A fitted model's guesses for known or invented materials (not simulated directly):

formula; symmetry; case; theory; remark; transition level above valence band (+1/0) [eV]
Bi2TeS2; R3m, no. 160; Sb_Te center; ML-hybrid DFT (HSE06); further charges may be stable; 0.44
monoclinic Y₂O₃ (yttrium oxide); #12; substitutional manganese on the yttrium site; ML-r2SCAN with HSE06 band edges; further charges may be stable; 2.06